Output of a DFT surrogate for materials that may not exist.

Within ML-DFT (r2SCAN), cubic CrRuRhGe [F4̄3m, No. 216] is found to have an intraband plasma frequency of 2.22 eV.

trigonal Rb₂BeBr₄ [P3, No. 143] was studied in ML-DD-r2SCANH with spin-orbit coupling, where its estimated electronic band gap equals 7.64 eV.

Within an ML model of a learned potential, melt-quenched amorphous As₂₃S₃₈Se₃₉ is found to have a density of 3.41 g cm⁻³.

Y2C3Te [C2/m] was studied in ML-DD-r2SCANH, where its estimated electronic band gap equals 1.37 eV.

Within ML-DFT (r2SCAN), melt-quenched amorphous B₃₇Co₃₄Si₂₉ (remark: a learned potential made the glass) is found to have a per-atom formation energy of -0.04 eV/atom.

P42/mnm ZnSb2O6(100) on Cmme Pb2OClF(111) was studied in ML-r2SCAN+rVV10 with HSE06 band edges, where its band offset VBM(ZnSb₂O₆) − VBM(Pb₂OClF) equals -1.78 eV.

a tetragonal KTlUO₄(110) slab [I4mm, No. 107] (from the bulk band edges) was studied in ML-DFT (r2SCAN), where its IP equals 5.39 eV.

an orthorhombic Pt₃Sb(102) slab [Pmmn, No. 59] was studied in ML-RPBE, where its E_ads(S) from RPBE equals -0.89 eV.